Estimated by a model fitted to DFT

ML-HSE06 predicts that a single H interstitial paired with K substituting for Hf at nearest-neighbour distance in HfO2 (Pca21) has a binding energy (positive if they attract) (K_Hf(-3) + H_i(+1) → K_Hf–H_i(-2)) of 0.97 eV.